Task: estimate the ML model of a dielectric-dependent hybrid with spin–orbit coupling result for the SrZrO3/BaSnO3 heterojunction on a (001) Ba0.5Pb0.5Sn0.5Ti0.5O3 substrate (remark: this method failed a lab check).
Answer: conduction-band offset (BaSnO3 minus SrZrO3) -2.70 eV

Task: estimate the ML model of a dielectric-dependent hybrid with spin–orbit coupling result for AgNbO3/YGa0.5In0.5O3 on KTaO3(001) (remark: this method failed a lab check).
Answer: conduction-band offset (YGa0.5In0.5O3 minus AgNbO3) 2.14 eV

Q: What does an ML model of a dielectric-dependent hybrid with spin–orbit coupling give for Sr0.5Ca0.5SnO3/KTaO3 on NdScO3(001) (remark: this method failed a lab check)?
A: The conduction-band offset (KTaO3 minus Sr0.5Ca0.5SnO3) is -0.32 eV.

Q: What does an ML model of a dielectric-dependent hybrid with spin–orbit coupling give for NaNbO3/Ba0.5Sr0.5HfO3 on SrHf0.25Ge0.75O3(001) (remark: this method failed a lab check)?
A: The conduction-band offset (Ba0.5Sr0.5HfO3 minus NaNbO3) is 2.32 eV.

Task: estimate the ML model of a dielectric-dependent hybrid with spin–orbit coupling result for the SrGeO3/YIn0.5Sc0.5O3 heterojunction on a (001) CaSnO3 substrate (remark: this method failed a lab check).
Answer: conduction-band offset (YSc0.5In0.5O3 minus SrGeO3) 3.95 eV

Q: What does an ML model of a dielectric-dependent hybrid with spin–orbit coupling give for the Bi0.5La0.5ScO3/LaIn0.25Ga0.75O3 heterojunction on a (001) SrTiO3 substrate (remark: this method failed a lab check)?
A: The conduction-band offset (LaGa0.75In0.25O3 minus La0.5Bi0.5ScO3) is 0.82 eV.

Q: What does an ML model of a dielectric-dependent hybrid with spin–orbit coupling give for BaSnO3/KTaO3 on SrHf0.25Ti0.75O3(001) (remark: this method failed a lab check)?
A: The conduction-band offset (KTaO3 minus BaSnO3) is 0.42 eV.

Q: What does an ML model of a dielectric-dependent hybrid with spin–orbit coupling give for Ba0.5Ca0.5TiO3/LaScO3 on CaSnO3(001) (remark: this method failed a lab check)?
A: The conduction-band offset (LaScO3 minus Ba0.5Ca0.5TiO3) is 2.70 eV.

Q: What does an ML model of a dielectric-dependent hybrid with spin–orbit coupling give for the β-Ga0.5Al1.5O3/β-AlGaO3 heterojunction on a (−201) β-Al1.25In0.25Ga0.5O3 substrate (remark: this method failed a lab check)?
A: The conduction-band offset (β-AlGaO3 minus β-Al1.5Ga0.5O3) is -0.38 eV.

Task: estimate the ML model of a dielectric-dependent hybrid with spin–orbit coupling result for β-Al0.5In0.25Ga1.25O3/β-Al0.75Ga1.25O3 on β-Bi2O3(−201) (remark: this method failed a lab check).
Answer: conduction-band offset (β-Al0.75Ga1.25O3 minus β-Al0.5In0.25Ga1.25O3) 0.26 eV

Q: What does an ML model of a dielectric-dependent hybrid with spin–orbit coupling give for the Na0.5K0.5SbO3/Sr0.5Ba0.5TiO3 heterojunction on a (001) KNbO3 substrate (remark: this method failed a lab check)?
A: The conduction-band offset (Ba0.5Sr0.5TiO3 minus K0.5Na0.5SbO3) is 2.04 eV.

Task: estimate the ML model of a dielectric-dependent hybrid with spin–orbit coupling result for the Pb0.5Ba0.5HfO3/KSb0.5Nb0.5O3 heterojunction on a (001) SrSnO3 substrate (remark: this method failed a lab check).
Answer: conduction-band offset (KNb0.5Sb0.5O3 minus Ba0.5Pb0.5HfO3) -0.75 eV

Task: estimate the ML model of a dielectric-dependent hybrid with spin–orbit coupling result for the PbTiO3/Ca0.5Ba0.5SnO3 heterojunction on a (001) SrTiO3 substrate (remark: this method failed a lab check).
Answer: conduction-band offset (Ba0.5Ca0.5SnO3 minus PbTiO3) 0.22 eV

Task: estimate the ML model of a dielectric-dependent hybrid with spin–orbit coupling result for the SrZrO3/PbSnO3 heterojunction on a (001) GdScO3 substrate (remark: this method failed a lab check).
Answer: conduction-band offset (PbSnO3 minus SrZrO3) -1.77 eV

Task: estimate the ML model of a dielectric-dependent hybrid with spin–orbit coupling result for the SrSn0.5Zr0.5O3/KNb0.25Ta0.75O3 heterojunction on a (001) SrTiO3 substrate (remark: this method failed a lab check).
Answer: conduction-band offset (KTa0.75Nb0.25O3 minus SrZr0.5Sn0.5O3) -3.02 eV

Task: estimate the ML model of a dielectric-dependent hybrid with spin–orbit coupling result for the PbTi0.5Zr0.5O3/KNbO3 heterojunction on a (001) Ba0.5Ca0.5Hf0.5Ti0.5O3 substrate (remark: this method failed a lab check).
Answer: conduction-band offset (KNbO3 minus PbZr0.5Ti0.5O3) -1.03 eV

Task: estimate the ML model of a dielectric-dependent hybrid with spin–orbit coupling result for KTaO3/SrSnO3 on AgNbO3(001) (remark: this method failed a lab check).
Answer: conduction-band offset (SrSnO3 minus KTaO3) 0.42 eV

Task: estimate the ML model of a dielectric-dependent hybrid with spin–orbit coupling result for the BiGa0.25Al0.75O3/LaGaO3 heterojunction on a (001) SrTiO3 substrate (remark: this method failed a lab check).
Answer: conduction-band offset (LaGaO3 minus BiAl0.75Ga0.25O3) 1.89 eV

Q: What does an ML model of a dielectric-dependent hybrid with spin–orbit coupling give for the Ag0.5K0.5TaO3/Ba0.5Ca0.5Sn0.75Ti0.25O3 heterojunction on a (001) GdScO3 substrate (remark: this method failed a lab check)?
A: The conduction-band offset (Ba0.5Ca0.5Sn0.75Ti0.25O3 minus K0.5Ag0.5TaO3) is 0.93 eV.

Task: estimate the ML model of a dielectric-dependent hybrid with spin–orbit coupling result for the Na0.5K0.5TaO3/KTaO3 heterojunction on a (001) SrTiO3 substrate (remark: this method failed a lab check).
Answer: conduction-band offset (KTaO3 minus K0.5Na0.5TaO3) -0.19 eV

Q: What does an ML model of a dielectric-dependent hybrid with spin–orbit coupling give for the β-AlGa0.5In0.5O3/β-Al0.75In0.5Ga0.75O3 heterojunction on a (−201) β-Al0.75Ga1.25O3 substrate (remark: this method failed a lab check)?
A: The conduction-band offset (β-Al0.75In0.5Ga0.75O3 minus β-AlIn0.5Ga0.5O3) is -0.09 eV.

Task: estimate the ML model of a dielectric-dependent hybrid with spin–orbit coupling result for the β-In0.25Al0.75GaO3/β-Al0.5In0.25Ga1.25O3 heterojunction on a (010) β-Ga2O3 substrate (remark: this method failed a lab check).
Answer: conduction-band offset (β-Al0.5In0.25Ga1.25O3 minus β-Al0.75In0.25GaO3) -0.29 eV

Q: What does an ML model of a dielectric-dependent hybrid with spin–orbit coupling give for KTaO3/BiLuO3 on KTa0.5Sb0.5O3(001) (remark: this method failed a lab check)?
A: The conduction-band offset (BiLuO3 minus KTaO3) is 0.95 eV.

Task: estimate the ML model of a dielectric-dependent hybrid with spin–orbit coupling result for the YLuO3/LaY0.75Sc0.25O3 heterojunction on a (001) BaSnO3 substrate (remark: this method failed a lab check).
Answer: conduction-band offset (LaSc0.25Y0.75O3 minus YLuO3) 0.19 eV